Surrogate-model predictions

[surrogate r2SCAN+rVV10] cubic boron arsenide (110) covered by orthorhombic phosphorus pentoxide (100): W_sep = 0.44 J/m²